Machine-learning estimates for possibly hypothetical materials

[ML-r²SCAN+rVV10 with HSE06 band edges] face-centered cubic Ag(110) on cubic LiBr(100) (remark: this method failed a lab check): Schottky barrier Φn = 2.75 eV
[ML-r²SCAN+rVV10] Cu2AuTe3 (space group No. 115): G-modulus = 11.6 GPa
[ML-r²SCAN+rVV10] Ti2CrHS6 (space group No. 166): αV/3 at 300 K = 13.5 ×10⁻⁶ K⁻¹
[ML-r²SCAN+rVV10 with HSE06 band edges] single-layer MoS2 on a Bi(0001) electrode (remark: this method failed a lab check): Schottky barrier Φn = 0.18 eV
[ML-r²SCAN] PtSnSi22O48 (space group No. 12), (100) surface plane, from the bulk band edges: E_vac − E_VBM = 7.45 eV
[ML-r²SCAN+rVV10 with HSE06 band edges] SiO2(100) (P41212)/half-Heusler ThNiSn(100) heterostructure: VBO (film − the substrate) = -4.47 eV
[ML-r²SCAN] NbFeZn (space group No. 74): bulk modulus B0 = 160 GPa
[an ML model of the study of a defect (r²SCAN, against HSE06's band edges)] layered hexagonal MgMoN2, Ni_i (remark: further charges may be stable): energy of formation of the defect with the Fermi energy at the gap centre, in the growth limit that favours it = 6.22 eV
[ML-r²SCAN] Ru/3C-SiC(110): interface energy per unit area = 2.31 J m-2
[ML-r²SCAN+rVV10] HgSn12Se24 (space group No. 148): bulk modulus B0 = 30.3 GPa
[ML-r²SCAN+rVV10] ordered K0.5Na0.5AgSe (space group No. 164): electron effective mass m* = 0.109 mₑ
[ML-r²SCAN] melt-quenched amorphous Fe66B15C12Co7 (remark: a learned potential made the glass; the modulus is about 15% above a fully relaxed glass's): elastic modulus (E) = 186 GPa